Hf6Ni7Al16 (Fm-3m, no. 225), neutral vacant nickel site, Ni-rich chemical potentials; ML-r²SCAN; formation energy 2.16 eV
LiScSe2 (C2/c, no. 15), neutral vacant selenium site, Se-rich chemical potentials; ML-r2SCAN+rVV10; formation energy 4.29 eV
CsBa7Rh4Ta4O24 (P-43m, no. 215), neutral vacant oxygen site, O-rich chemical potentials; ML-r²SCAN; formation energy 3.50 eV
magnesium metasilicate (MgSiO3) (P2_1/c, no. 14), neutral vacant oxygen site, O-rich chemical potentials; ML-r²SCAN; formation energy 6.09 eV
Cd8Te7Se (F-43m), neutral Cd vacancy, Cd-rich; ML-r2SCAN+rVV10; formation energy 2.77 eV
Zr31VN32 (Pm-3m, no. 221), neutral vacant nitrogen site, N-rich chemical potentials; ML-r²SCAN; formation energy 2.06 eV
ZnInAsSe (Pca2_1, no. 29), neutral vacant arsenic site, As-rich chemical potentials; ML-r²SCAN; formation energy 2.80 eV
orthorhombic silver gallium sulfide, neutral vacant silver site, Ag-rich chemical potentials; ML-r²SCAN; formation energy 1.15 eV
Y7SbSe5 (Cmcm), neutral Se vacancy, Se-rich; ML-r2SCAN+rVV10; formation energy 4.44 eV
BiCrIrO6 (P4_2nm, no. 102), neutral vacant iridium site, Ir-rich chemical potentials; ML-r2SCAN+U; formation energy 4.02 eV
Sr6CaGe(BO3)6 (R-3, no. 148), neutral vacant germanium site, Ge-rich chemical potentials; ML-r²SCAN; formation energy 10.47 eV
FeZnSe2 (Cm, no. 8), neutral vacant zinc site, Zn-rich chemical potentials; ML-r2SCAN+rVV10; formation energy 1.94 eV
Ca3MnSi5 (P-62m, no. 189), neutral vacant manganese site, Mn-rich chemical potentials; ML-r²SCAN; formation energy 0.72 eV
CdZnO2 (Pna21), neutral O vacancy, O-rich; ML-r²SCAN; formation energy 2.95 eV
CuPdVO6 (P4_2nm, no. 102), neutral vacant oxygen site, O-rich chemical potentials; ML-r²SCAN; formation energy 0.41 eV
MgAgZn4 (F-43m, no. 216), neutral vacant zinc site, Zn-rich chemical potentials; ML-r²SCAN; formation energy 0.19 eV